Surrogate-model predictions

the Pm-3m SrHg (110)/Fm-3m Pt (111) interface was studied in ML-r²SCAN+rVV10, where its work of separation (WoS) equals 3.11 J m-2.

I4/mmm MoSi2(101) on R-3m RbPrSe2(0001) was studied in ML-r²SCAN+rVV10 (remark: this method failed a lab check: work of separation), where its work of separation (WoS) equals 0.41 J m-2.

the P42/mnm ZnF2 (100)/Pm-3m Ca3PN (100) interface was studied in ML-r²SCAN+rVV10, where its work of separation (WoS) equals 2.05 J m-2.

Within ML-r²SCAN+rVV10, I4/mmm TiAl3(001) on P4/nmm ZrS(001) is found to have a work of separation (WoS) of 1.47 J m-2.

the Zn (0001)–Mo2B (101) (CuAl2 type) interface was studied in ML-r²SCAN+rVV10 (remark: this method has passed no lab check, and failed one on pairs that react), where its interfacial cleavage energy equals 3.14 J m-2.

Within ML-r²SCAN+rVV10, P21/m ZrTe3(001) on C2/c ZrMo2O8(001) (remark: this method failed a lab check: work of separation) is found to have a work of separation (WoS) of 0.36 J m-2.

Within ML-r²SCAN+rVV10, the I-42d ZnSnAs2 (110)/R-3m Ba2NF (10-14) interface is found to have a work of separation (WoS) of 0.93 J m-2.

R-3c GaF3(10-14) on F-43m BAs(110) was studied in ML-r²SCAN+rVV10, where its work of separation (WoS) equals 1.99 J m-2.

Within ML-r²SCAN+rVV10, the Pmmn Ag3Sn (001)/Pmn21 WTe2 (001) interface is found to have a work of separation (WoS) of 0.64 J m-2.

the Cmcm YSi (111)/C2/m ZnV2O6 (10-1) interface was studied in ML-r²SCAN+rVV10 (remark: this method failed a lab check: work of separation), where its work of separation (WoS) equals 2.01 J m-2.

the P21/m TiS3 (001)/P312 SrGeTeO6 (0001) interface was studied in ML-r²SCAN+rVV10, where its work of separation (WoS) equals 0.36 J m-2.

the P63mc Ru7B3 (0001)/P6/mmm LaCu2 (10-10) interface was studied in ML-r²SCAN+rVV10, where its work of separation (WoS) equals 3.86 J m-2.

Within ML-r²SCAN+rVV10, the Cmcm ZrSi2 (001)/P-3m1 SrMg2Sb2 (10-11) interface (remark: this method failed a lab check: work of separation) is found to have a work of separation (WoS) of 0.92 J m-2.

Within ML-r²SCAN+rVV10, the Fm-3m Ca (111)/I4/mcm Zr2Ni (110) interface is found to have a work of separation (WoS) of 1.99 J m-2.

Within ML-r²SCAN+rVV10, the Cmcm ScSi (010)/I-42d CuInS2 (110) interface (remark: this method failed a lab check: work of separation) is found to have a work of separation (WoS) of 1.7 J m-2.

Within ML-r²SCAN+rVV10, the R-3 TiNb3O6 (10-11)/Fm-3m NaCl (110) interface is found to have a work of separation (WoS) of 0.78 J m-2.

Within ML-r²SCAN+rVV10, Fd-3m LuRh2(110) on P3121 Te(10-10) (remark: this method failed a lab check: work of separation) is found to have a work of separation (WoS) of 2.69 J m-2.

Fd-3m ScNi2(111) on I-42d CuGaS2(101) was studied in ML-r²SCAN+rVV10 (remark: this method failed a lab check: work of separation), where its work of separation (WoS) equals 2.51 J m-2.

the Fm-3m Au (100)/I-42d CuGaSe2 (110) interface was studied in ML-r²SCAN+rVV10 (remark: this method failed a lab check: work of separation), where its work of separation (WoS) equals 1.08 J m-2.

Within ML-r²SCAN+rVV10, the Pm-3m TiIr3 (100)/Pm-3m TbZn (100) interface is found to have a work of separation (WoS) of 4.77 J m-2.

Within ML-r²SCAN+rVV10, the Pm-3m ZrIr3 (100)/Ccce AuSn4 (010) interface is found to have a work of separation (WoS) of 3.76 J m-2.

Fm-3m TaC(100) on P6/mmm NbAu2(11-20) was studied in ML-r²SCAN+rVV10, where its work of separation (WoS) equals 2.7 J m-2.

P63/m Nb3S4(11-20) on Pnma IrGe(001) was studied in ML-r²SCAN+rVV10, where its work of separation (WoS) equals 1.45 J m-2.

the Pm-3n Nb3Pt (110)/R-3m KDyS2 (10-14) interface was studied in ML-r²SCAN+rVV10 (remark: this method failed a lab check: work of separation), where its work of separation (WoS) equals 1.78 J m-2.